# Approximate values from a learned model for materials that may not exist

V2H/AlGaSb2(001) metal-semiconductor junction | ML-r2SCAN with HSE06 band edges (remark: this method failed a lab check) | n-type Schottky barrier 0.48 eV
RbCaCl3 (Pnma), (100) surface, from the bulk band edges | ML-HSE06 | ionization potential 8.60 eV
Hf2Si/6H-SiC(0001) metal-semiconductor junction | ML-r2SCAN | γ_int 1.68 J m-2
KTaO3/K0.5Na0.5Ta0.25Nb0.75O3 heterojunction grown on CaZrO3(001) | an ML model of a dielectric-dependent hybrid with spin–orbit coupling (remark: this method failed a lab check) | valence band offset ΔEv (positive if lower in K0.5Na0.5Ta0.25Nb0.75O3) -0.17 eV
Co2NiGe3 (P-3m1, trigonal), (10-13) surface | ML-r2SCAN | WF 4.72 eV
InP/InxGa1−xAs (x = 0.5625) heterojunction grown on In0.25Al0.75As(001) | ML-HSE06 with spin–orbit coupling (remark: this method failed a lab check) | valence band offset ΔEv (positive if lower in In0.5625Ga0.4375As) -0.48 eV
glassy Si0.75Sc0.14Mg0.11O1.82 | ML-r2SCAN (remark: a learned potential made the glass) | formation energy per atom (ΔEf) -3.00 eV atom⁻¹
Sr3Y6MgIn3Pd2 (Pm) | ML-r2SCAN | bulk modulus K 43.8 GPa
Pr4Sc3SiS12 (P-1, triclinic) | ML-DD-r2SCANH with spin-orbit coupling (remark: 4f levels left out) | predicted energy gap 1.40 eV
Sr2Al2S5 (2L) | ML-r2SCAN+rVV10 (remark: this method failed a lab check) | work of adhesion (Wad) 0.300 J m-2
Nb2RhZn3 (P4_332, cubic) | ML-r2SCAN | predicted energy gap 0.00 eV
Mn6Te7 (C2/m, monoclinic), point defect Vac_{Te}⁰, Te-rich conditions | ML-r2SCAN | energy of formation 1.60 eV